Neural-network predictions for known or invented materials (not calculations)

ML-r2SCAN+rVV10 gives gallium silicon oxide glass (Ga0.68Si0.32O1.66) (remark: a learned potential made the glass) a density ρ of 4.0 g/cm3.